Machine-learning estimates for known or invented materials (not calculations)

Formula & Space group & Case & Functional & Remark & (1+/0) CTL above the VBM [eV] \\
\hline
PbCs$_4$O$_3$ & P2$_1$ & Tl$_{Pb}$ & ML-r2SCAN+rVV10 with HSE06 band edges & further charges may be stable & 0.75 \\